Estimates, from a fitted model

# ML-estimated refractive index
SrEr2CuO5 (space group #62) = 2.1
NaGaI3 = 2.1
Cs3FeC6Sb6 = 2.9
Cd0.3944Zn0.5916Te0.755Sb0.259 = 3.0
NH4HgF3 = 1.6
AlGe2HO6 = 1.7
Tl2CdBr4 = 2.1
SiCaS3 (space group P2/c) = 2.1